Machine-learning estimates, not calculations

ML-predicted HSE06 run on bixbyite Y2O3, Fe on Y's site next to La on Y's site finished: charge-neutral pair binding energy = 0.21 eV
surrogate HSE06 run on theta-Al2O3 (C2/m), Cl replacing an O atom next to a Li atom at an interstitial site finished: binding energy for all-neutral constituents = 1.8 eV
estimated HSE06 run on HfZrO4 (Pc), Ba_Zr substitutional defect with Ge occupying one Zr site as its nearest neighbour, an ordered alloy finished: binding energy (positive if they attract) (Ba_Zr(-2) + Ge_Zr(-1) → Ba_Zr–Ge_Zr(-3)) = 0.11 eV
estimated HSE06 run on bixbyite In2O3, Ge on the In sublattice adjacent to Ge occupying one In site finished: binding energy at E_F = the conduction band's bottom = -0.3 eV
ML-estimated HSE06 run on α-quartz SiO2, Be_Si-C_O complex finished: binding energy (positive if they attract) (Fermi level at the conduction band's bottom) = -3.37 eV
estimated HSE06 run on zinc-blende SiC, vanadium-for-carbon substitution neighboring a chlorine-for-silicon substitution finished: binding energy of the complex (positive = bound) for (Cl_{Si}-vanadium_{C})^3+ from Cl_{Si}^2+ + vanadium_{C}^+ = 0.43 eV
ML-HSE06 run on InGaZnO4 (P2/m), interstitial H atom directly beside Mg occupying one Zn site, an ordered alloy finished: complex binding energy, Mg_Zn(0) + H_i(+1) → Mg_Zn–H_i(+1) = 0.03 eV
ML-HSE06 run on orthorhombic Si2N2O, F on O's site next to Te on O's site finished: binding energy (positive if they attract) (between neutral defects) = 0.45 eV
ML-HSE06 run on zinc-blende InP (F-43m), niobium at an indium site next to phosphorus substituting for indium finished: fixed-charge binding energy for Nb_In(+2) + P_In(+2) → Nb_In–P_In(+4) = -1.05 eV
ML-HSE06 run on germanium, Nb_Ge-Zn_Ge pair finished: binding energy for E_F pinned at the valence band's top = 0.91 eV
surrogate HSE06 run on CuAu-type InGaAs2, first-neighbour pair formed by a single Na atom replacing In and a single Re atom replacing Ga, an ordered alloy finished: neutral complex dissociation energy = 1.52 eV
surrogate HSE06 run on monoclinic Ga2O3, Y_Ga substitutional defect adjacent to a single W atom replacing Ga finished: neutral-state association energy = 0.07 eV
surrogate HSE06 run on hafnon (HfSiO4), single Na interstitial next to one N atom in place of a host O atom finished: binding energy (positive if they attract) (N_O(+1) + Na_i(+1) → N_O–Na_i(+2)) = -0.1 eV
surrogate HSE06 run on SiGe, ordered as zinc blende (the real alloy is random), Co interstitial beside C in place of one Si atom finished: reaction energy gain for C_Si(0) + Co_i(0) → C_Si–Co_i(0) = 0.27 eV
surrogate HSE06 run on zinc-blende GaAs (F-43m), nearest-neighbor pair of an extra, interstitial O atom and Mg replacing a Ga atom finished: binding energy (positive if they attract) (Mg_Ga(-1) + O_i(0) → Mg_Ga–O_i(-1)) = 0.3 eV
estimated HSE06 run on diamond cubic Si (Fd-3m), nearest-neighbor pair of germanium at a silicon site and cobalt in place of one silicon atom finished: binding energy of the neutral pair = 0.04 eV
surrogate HSE06 run on diamond (C), Al_C-Ga_C pair finished: binding energy (positive if they attract) (between neutral defects) = 2.89 eV
estimated HSE06 run on monoclinic HfO2 (P21/c), nearest-neighbor pair of titanium in place of one hafnium atom and a Ta_Hf substitution finished: binding energy (positive if they attract) (Fermi level at the host's own trapped hole's level) = -0.12 eV
estimated HSE06 run on zinc-blende ZnSe, Cd on Zn's site next to Zn on Se's site finished: binding energy of the neutral pair = 0.47 eV
ML-estimated HSE06 run on B1 MgO, 1NN complex of one Ge atom in place of a host Mg atom with one Cl atom in place of a host O atom finished: binding energy (positive if they attract) (Cl_O(+1) + Ge_Mg(-1) → Cl_O–Ge_Mg(0)) = 1.02 eV
ML-HSE06 run on wurtzite GaN, I on N's site next to La on Ga's site finished: pair binding energy for a Fermi level at mid-gap = 0.29 eV
ML-HSE06 run on wurtzite AlN, B on Al's site next to Nb on Al's site finished: fixed-charge binding energy (q = 0) = 0.41 eV
estimated HSE06 run on 2H-MoS2 (P63/mmc), one Ca atom in place of a host Mo atom and Li substituting for Mo on neighbouring sites finished: complex binding energy for total charge -2 = 1.28 eV
ML-predicted HSE06 run on cubic Sc2O3 (Ia-3), Mn on the Sc sublattice adjacent to the Ca_Sc substitutional defect finished: binding energy (positive if they attract) (Ca_Sc(-1) + Mn_Sc(-1) → Ca_Sc–Mn_Sc(-2)) = -0.14 eV
surrogate HSE06 run on quartz-type GeO2, Nb occupying one Ge site and Sc at a site normally held by Ge side by side finished: fixed-charge binding energy for Nb_Ge(0) + Sc_Ge(-1) → Nb_Ge–Sc_Ge(-1) = 0.29 eV
ML-HSE06 run on hexagonal La2O3 (P-3m1), extra, interstitial N atom beside Cl in place of one O atom finished: energy released by the reaction Cl_O(+1) + N_i(+4) → Cl_O–N_i(+5) = -0.06 eV
ML-estimated HSE06 run on cubic ZnS, Be on Zn's site next to Na on Zn's site finished: pair binding energy at total charge 0 = 0.74 eV
ML-predicted HSE06 run on rutile SnO2, W at a site normally held by Sn paired with one C atom in place of a host O atom at nearest-neighbour distance finished: binding energy (attraction positive) for C_O(+4) + W_Sn(+2) → C_O–W_Sn(+6) = -2.01 eV
surrogate HSE06 run on tetragonal SrTiO3 (I4/mcm), nearest-neighbor pair of Lu on the Ti site and La in place of one Ti atom finished: association energy for La_Ti(+1) + Lu_Ti(-1) → La_Ti–Lu_Ti(0) = 0.02 eV
ML-HSE06 run on rutile (TiO2), Sr in place of one Ti atom paired with a Li interstitial finished: binding energy (Fermi level at mid-gap) = 0.12 eV
ML-estimated HSE06 run on zinc-blende CdTe (F-43m), extra, interstitial Fe atom beside Ga substituting for Cd finished: energy released by the reaction Ga_Cd(+1) + Fe_i(+1) → Ga_Cd–Fe_i(+2) = -0.24 eV
estimated HSE06 run on rhombohedral LaAlO3 (R-3c), Ag on Al's site next to Si on La's site finished: binding energy for Ag_Al(-2) + Si_La(-1) → Ag_Al–Si_La(-3) = 0.37 eV